S2Sc3 features an ML-estimated elastic constant c13 of 64 GPa.